Approximate values from a learned model for real and hypothetical materials (not simulated directly)

formula; symmetry; functional; energy of formation [eV per atom]
Ba3Gd4O9; R32; ML-DFT (r2SCAN); -3.35